Estimated by a model fitted to DFT

According to ML-r2SCAN+rVV10, a tetragonal TiGa₃(001)/tetragonal Fe₂B(001) junction has a work of interfacial separation of 4.4 J/m².

According to ML-r2SCAN+rVV10, a cubic Ca₂Ta₂O₇(100)/monoclinic BiVO₄(010) junction has a work of interfacial separation of 1.2 J/m².